Estimated by a model fitted to DFT

{"formula": "Al2O3", "sg": "C2/m", "case": "Se migration by the vacancy mechanism, θ-phase, on O's site, paired with a vacancy of O, charge 0", "xc": "ML-estimated HSE06", "migration barrier [eV]": 4.43}
{"formula": "ZnTe", "sg": "F-43m", "case": "Pd migration by the interstitial mechanism, zinc-blende, charge +1", "xc": "ML-predicted r2SCAN", "migration barrier [eV]": 0.34}
{"formula": "Si2N2O", "sg": "Cmc21", "case": "I migration by the interstitial mechanism, orthorhombic, charge -1", "xc": "ML-predicted HSE06", "migration barrier [eV]": 0.74}
{"formula": "orthorhombic yttrium fluoride", "case": "Re interstitial migration, q=+3", "xc": "ML-r2SCAN", "migration barrier [eV]": 2.17}